Estimates, from a fitted model

# ML-estimated elastic stiffness constant C11 [GPa]; ML-estimated highest optical phonon frequency [cm-1]; ML-estimated Debye temperature [kelvins]; ML-estimated formation enthalpy [eV/atom]
Pd2S3O12: 55 1225 300 -1.11
La1.9Rb0.1O3: 192 501 340 -3.68
LuAs0.1P0.9O4: 309 1081 480 -3.30
HSb [Fm-3m]: 33.8 1324 170 0.17
Nd2CdO4 [P42/ncm]: 178 573 340 -3.01
FeNAl: 321 696 640 -0.81
ZrSi0.141C0.799: 387 640 640 -1.04
Cd2Ge: 90 144 230 0.01
Ba5Ga3F19: 86 578 300 -3.70
Ga6Pt13: 286 226 260 -0.56
Pt(WO4)2: 178 974 320 -1.68
In3Au: 84 134 150 -0.15
CeCd2: 84 139 180 -0.35
Ge(WO4)2: 140 1068 340 -2.08
Cu0.99Au0.01 [Fm-3m]: 168 254 340 -0.01
FePNi2: 237 398 360 -0.45